Estimated by a model fitted to DFT

1. TiH2(101) covered by Ru(0001): ML-r2SCAN+rVV10 separation work 3.8 J m-2
2. Nb5Te4(100) covered by Sb2Te(0001): ML-r2SCAN+rVV10 separation work 0.2 J m-2
3. MoSi2(110) covered by HfC(100): ML-r2SCAN+rVV10 separation work 2.6 J m-2
4. P213 PtAl(110) on I41md NbP(103): ML-r2SCAN+rVV10 separation work 2.5 J m-2
5. Ta3N5(001) covered by V2GaC(0001): ML-r2SCAN+rVV10 (remark: this method failed a lab check: work of separation) separation work 4.1 J m-2
6. WSi2(101) covered by Rh(110): ML-r2SCAN+rVV10 separation work 5.2 J m-2
7. ScAuSn(100) covered by MgSb2O6(001): ML-r2SCAN+rVV10 separation work 3.6 J m-2
8. P6/mmm ScB2(11-20) on I-42d SiO2(110): ML-r2SCAN+rVV10 (remark: this method failed a lab check: work of separation) separation work 2.5 J m-2
9. TaSe3(10-1) covered by Hf(10-10): ML-r2SCAN+rVV10 separation work 2.3 J m-2
10. Sr(0001) covered by Cu3Au(100): ML-r2SCAN+rVV10 separation work 2.2 J m-2
11. CuInS2(101) covered by NbB(111): ML-r2SCAN+rVV10 (remark: this method failed a lab check: work of separation) separation work 1.9 J m-2
12. Pm-3m SrTiO3(100) on P-31m SrSb2O6(10-12): ML-r2SCAN+rVV10 separation work 1.4 J m-2